Estimated by a model fitted to DFT

estimated r2SCAN predicts that Pd in interstitial configuration carrying total charge +2 in wurtzite ZnO has a migration barrier of 0.98 eV.